crystal, space group, system, theory, result
tetragonal PdCo2Mn2, "P4/mbm, #127", -, ML-r²SCAN, solar absorptance α_s (opaque) 40.4 %
triclinic C26H36N2O2, "P-1, #2", -, ML-r²SCAN, below-bandgap Fresnel reflectance 0.0618
Ni2W3O8, P63mc, -, ML-HSE, optical anisotropy Δn 0.479
monoclinic IrMg2Ba8, "C2/m, #12", -, ML-r²SCAN, cohesive energy of the solid 2.47 eV/atom
triclinic Rb2BSO4F3, "P-1, #2", -, ML-r²SCAN, vibrational Helmholtz energy A_vib at 298 K 41 meV per atom
triclinic Ni14Zr3Y3Sb2As12, "P1, #1", -, ML-r²SCAN, T_D 356 K
In3AlS6, I41/amd, at 300 K, ML-r2SCAN+rVV10, heat-capacity-weighted anharmonic phonon linewidth as a percentage of frequency 3.01
monoclinic HfNPd, "P2_1/m, #11", -, ML-r2SCAN+rVV10, density of states at the Fermi level 0.318 per eV per atom
ZrAsWRe3, P63mc, -, ML-r²SCAN, largest atomic magnetic moment 0.292 μ_B
rhombohedral Ti2Ni2SnP3Pd2, "R-3m, #166", -, ML-r²SCAN, best-axis ρλ 15.8 ×10⁻¹⁶ Ω m²
monoclinic BeMg2Te3, "P2_1, #4", -, ML-r2SCAN+rVV10 and r2SCAN, maximum polar-mode LO frequency ω_LO 436 cm-1
rhombohedral Au2Mn2O5, "R-3m, #166", -, ML-r2SCAN+U, crystallographic density D_x 8.73 g/cm3
Mg4Zn2CoO8, Cm, -, ML-r2SCAN+U shifted to the HSE06 gap, estimated E_onset − E_g 0.151 eV
tetragonal PbIr2B2, "I4/mmm, #139", -, ML-r²SCAN, shear wave velocity 2.02 km s⁻¹
hexagonal Zr2CP, "P6_3/mmc, #194", -, ML-r²SCAN, average interband ε₂ between 800 and 2500 nm 7.2
trigonal ScCsSSe, "P-3m1, #164", -, ML-r2SCANh, "estimated smallest direct band-gap energy E_g,dir 3.03 eV"